{"compound": "TaCrNbTe4", "space_group": "Cm", "method": "ML-DFT-r2SCAN", "B/G ratio": 1.5}
{"compound": "Mg5ZnCl12", "space_group": "C2/m", "method": "ML-DFT-r2SCAN", "r²SCAN bandgap excluding SOC [eV]": 5.6}
{"compound": "ordered Cd0.2Zn0.8Te", "space_group": "P3m1", "method": "ML-DFT-r2SCAN", "vibrational part of the static dielectric constant": 2.7}
{"compound": "Pb2HgF6", "space_group": "Cmce", "method": "ML-r²SCAN shifted to the HSE06 gap", "theoretical maximum power conversion efficiency of a 0.5 μm thick solar cell from direct absorption [%]": 0}
{"compound": "SrCd5Se6", "space_group": "Pnma", "method": "ML-r²SCAN+rVV10", "estimated volume deformation potential of the minimum direct band gap [eV]": -1.6}
{"compound": "InGaBi2", "space_group": "I-42d", "method": "ML-r²SCAN+rVV10", "formation enthalpy with spin-orbit coupling [eV per atom]": 0.0}
{"compound": "film of Ta4AlC3(0001) [P63/mmc] on PtSi2(101) [Pnnm]", "method": "ML-r²SCAN+rVV10", "Φ(film) − Φ(substrate) [eV]": 0.2}
{"compound": "Ca2YScP2F4", "space_group": "Cc", "method": "ML-r²SCAN, of the electrons alone, at long wavelengths", "linear birefringence": 0.65}
{"compound": "La8Ti5Tc3O28", "space_group": "R-3m", "method": "ML-r²SCAN+U", "second-order elastic constant C13 [GPa]": 124}
{"compound": "PaP", "space_group": "Fm-3m", "method": "ML-DFT-r2SCAN", "θD [K]": 308}
{"compound": "BaAu2SiSe4", "space_group": "C2221", "method": "ML-r²SCAN, of the electrons alone, at long wavelengths", "linear birefringence": 0.32}
{"compound": "ErSnGe", "space_group": "Cmcm", "method": "ML-DFT-r2SCAN", "ε2^inter(0.75 eV)": 36}
{"compound": "Ca2YAl9", "space_group": "P4/mmm", "method": "ML-DFT-r2SCAN", "ε2^inter(0.75 eV)": 29}
{"compound": "Pd7CuP2", "space_group": "Pmm2", "method": "ML-DFT-r2SCAN", "transverse contraction ratio": 0.39}
{"compound": "Y2Ge3InSi4", "space_group": "P-4m2", "method": "ML-DFT-r2SCAN", "calculated density [g/cc]": 5.1}
{"compound": "Zr2TiPd", "space_group": "P4/mmm", "method": "ML-DFT-r2SCAN", "R at λ = 633 nm [%]": 63}
{"compound": "Bi23AlGe2O40", "space_group": "P1", "method": "ML-r²SCAN shifted to the HSE06 gap", "refractive index in the long-wavelength limit": 2.3}
{"compound": "InGd4Sb5", "space_group": "Imm2", "method": "ML-r²SCAN+rVV10 and r²SCAN", "stabilisation energy of the hole polaron [meV]": 7}
{"compound": "Nb8Al20CoCu3", "space_group": "Cmcm", "method": "ML-r²SCAN+rVV10", "worst-axis resistivity scaling figure of merit ρ0 × λ [×10⁻¹⁶ Ω m²]": 50}
{"compound": "mullite-type Bi2Fe2Al2O9", "method": "ML-DFT-HSE06", "linear birefringence": 0.06}
{"compound": "Y3HfAgRhS8", "space_group": "Cmc21", "method": "ML-DFT-HSE06", "estimated Eg (direct) [eV]": 1.0}
{"compound": "PdCaS3", "space_group": "Cmc21", "method": "ML-r²SCAN+rVV10", "energy difference between the first and second conduction bands [eV]": 0.2}
{"compound": "SrLaPt2Al4", "space_group": "Amm2", "method": "ML-DFT-r2SCAN", "σ_abs/V for a small spherical nanoparticle in water at λ = 700–1350 nm [μm²/μm³]": 6.6}
{"compound": "FrBiTe2", "space_group": "R-3m", "method": "ML-r²SCAN+rVV10 and r²SCAN", "highest infrared intensity among the vibrational modes [km/mol]": 669}
{"compound": "MnPtAs", "space_group": "P63/mmc", "method": "ML-DFT-r2SCAN", "ε2^inter(2 eV)": 17}
{"compound": "Rb2P2S5", "space_group": "C2/c", "system": "at 300 K", "method": "ML-r²SCAN+rVV10", "heat capacity at constant volume (Cv) [MJ/(m³ K)]": 1.3}
{"compound": "Nb3Al2Ga4Au3", "space_group": "R32", "method": "ML-DFT-r2SCAN", "calculated density [g/cc]": 10}
{"compound": "Ga2As4RuW", "space_group": "Pm-3m", "method": "ML-DFT-r2SCAN", "second-order elastic constant C44 [GPa]": 59}
{"compound": "Mg16Ag2PdPt3", "space_group": "P3m1", "method": "ML-DFT-r2SCAN", "second-order elastic constant C44 [GPa]": 23}
{"compound": "Cs2BiCl5", "space_group": "Pnma", "method": "ML-r²SCAN+rVV10", "estimated spin-orbit-corrected direct band-gap energy [eV]": 3.1}
{"compound": "La3Zn3Ge2NbO14", "space_group": "P321", "method": "ML-DFT-r2SCAN", "elastic modulus [GPa]": 109}
{"compound": "BaCu2GeSe2S2", "space_group": "Pc", "method": "ML-DD-r²SCANH with spin-orbit coupling", "DD-r²SCANH direct–fundamental gap difference Eg,dir − Eg [eV]": 0.01}